Task: estimate the ML-r2SCAN with HSE06 band edges result for a Hg-for-O substitution (Hg_O) in silicon dioxide in No. 9 (remark: further charges may be stable).
Answer: (+1/0) charge transition level above the VBM 3.39 eV